Estimated by a model fitted to DFT

With estimated HSE06 hybrid DFT, we obtain for a defect pair of Fe at an interstitial site and Fe at an interstitial site in rutile TiO2 (remark: shallow levels aren't counted) a transition level above valence band (+2/+1) of 3.08 eV.
With ML-estimated HSE06 hybrid DFT, we obtain for a defect pair of substitutional Zn on the Al site and substitutional Mo on the Al site in AlN a binding energy (positive if they attract) (Mo_Al(0) + Zn_Al(-1) → Mo_Al–Zn_Al(-1)) of 0.14 eV.
Calculations on Si on C's site next to interstitial Mn in 4H-SiC in P63mc with estimated HSE06 hybrid DFT yield a binding energy (positive if they attract) (between neutral defects) of 0.38 eV.
Calculations on La on Si's site next to Zn on Si's site in Si2N2O in Cmc21 with ML-estimated HSE06 hybrid DFT yield a binding energy (positive if they attract) (Fermi level at the valence band's top) of 0.97 eV.
Calculations on a defect pair of substitutional Nb on the Al site and substitutional Be on the Al site in AlAs with estimated HSE06 hybrid DFT yield a binding energy (positive if they attract) (Be_Al(-1) + Nb_Al(+2) → Be_Al–Nb_Al(+1)) of 0.66 eV.
With ML-predicted HSE06 hybrid DFT, we obtain for a defect pair of substitutional K on the Ga site and substitutional Al on the Ga site in GaAs (remark: shallow levels aren't counted) a transition level above valence band (-1/-2) of 0.58 eV.
Calculations on a defect pair of Fe at an interstitial site and Fe at an interstitial site in wurtzite BeO in P6_3mc with surrogate HSE06 hybrid DFT yield a binding energy (positive if they attract) (Fe_i(+2) + Fe_i(+3) → Fe_i–Fe_i(+5)) of -2.9 eV.
With estimated HSE06 hybrid DFT, we obtain for S on O's site next to Y on Hf's site in monoclinic HfO2 in P21/c a binding energy (positive if they attract) (S_O(+2) + Y_Hf(-1) → S_O–Y_Hf(+1)) of 0.74 eV.
Calculations on a defect pair of N at an interstitial site and substitutional F on the O site in β-Ga2O3 with ML-estimated HSE06 hybrid DFT yield a binding energy (positive if they attract) (F_O(+1) + N_i(0) → F_O–N_i(+1)) of 0.13 eV.
Calculations on a defect pair of Cr at an interstitial site and substitutional P on the N site in GaN with ML-HSE06 hybrid DFT yield a binding energy (positive if they attract) (P_N(0) + Cr_i(+3) → P_N–Cr_i(+3)) of 0.42 eV.
Calculations on a defect pair of Cu at an interstitial site and substitutional N in Ge with ML-predicted HSE06 hybrid DFT yield a binding energy (positive if they attract) (Fermi level at the valence band's top) of 0.43 eV.
Calculations on vacancy-mediated Sr diffusion on the Y sublattice in rhombohedral YOF (4- charge state) with ML-r2SCAN meta-GGA yield a migration barrier of 2.94 eV.
With ML-predicted HSE06 hybrid DFT, we obtain for interstitial H next to interstitial K in h-BN in P63/mmc a binding energy (positive if they attract) (H_i(+1) + K_i(+1) → H_i–K_i(+2)) of -0.77 eV.
Calculations on a defect pair of Fe at an interstitial site and substitutional N in Si with ML-predicted HSE06 hybrid DFT (remark: shallow levels aren't counted) yield a transition level above valence band (0/-1) of 1.1 eV.
Calculations on Re migration by the vacancy mechanism in Al2O3 in C2/m (θ-phase, on Al's site, paired with a vacancy of Al, charge -2) with ML-r2SCAN meta-GGA yield a migration barrier of 2.96 eV.
Calculations on Ni migration by the interstitial mechanism in La2O3 in P-3m1 (hexagonal, charge +1) with ML-estimated r2SCAN meta-GGA yield a migration barrier of 0.67 eV.
Calculations on Sn on Zn's site next to interstitial H in ZnTe in F-43m with ML-estimated HSE06 hybrid DFT (remark: shallow levels aren't counted) yield a transition level above valence band (+3/+1) of 0.19 eV.
With ML-r2SCAN meta-GGA, we obtain for As(i) diffusion in zinc-blende ZnS (1- charge state) a migration barrier of 0.78 eV.
Calculations on Ag on Ga's site next to Ti on Ga's site in zinc-blende GaP in F-43m with ML-estimated HSE06 hybrid DFT yield a binding energy (positive if they attract) (Ag_Ga(-1) + Ti_Ga(+1) → Ag_Ga–Ti_Ga(0)) of 0.52 eV.
Calculations on a defect pair of C at an interstitial site and substitutional Si on the Hf site in HfZrO4 in Pc (an ordered alloy) with ML-HSE06 hybrid DFT (remark: shallow levels aren't counted) yield a transition level above valence band (+2/0) of 3.36 eV.
With ML-HSE06 hybrid DFT, we obtain for a defect pair of substitutional Ca on the Si site and substitutional C on the O site in alpha-quartz SiO2 (remark: shallow levels aren't counted) a transition level above valence band (-1/-2) of 5.76 eV.
With ML-HSE06 hybrid DFT, we obtain for a defect pair of H at an interstitial site and Cu at an interstitial site in diamond (C) a binding energy (positive if they attract) (between neutral defects) of 2.52 eV.
With estimated HSE06 hybrid DFT, we obtain for Ag(i) diffusion in bixbyite In2O3 (2+ charge state) a migration barrier of 0.85 eV.
Calculations on a defect pair of Cl at an interstitial site and C at an interstitial site in 2H-WSe2 with surrogate HSE06 hybrid DFT yield a binding energy (positive if they attract) (between neutral defects) of 1.25 eV.